Machine-learning estimates, not calculations

* Cmce Ga (111)/Pm-3m CoAl (110): ML-estimated r²SCAN+rVV10 ideal work of separation 3 J m-2
* P6/mmm YSi2(10-10) on Fm-3m Ni(100): ML-estimated r²SCAN+rVV10 ideal work of separation 4.07 J m-2
* I4/mcm CuAl2(211) on Fm-3m PbS(100): ML-estimated r²SCAN+rVV10 (remark: this method failed a lab check: work of separation) ideal work of separation 1.01 J m-2
* Fm-3m NiSi2 (111)/P4/mmm FePt (100): ML-estimated r²SCAN+rVV10 ideal work of separation 3.73 J m-2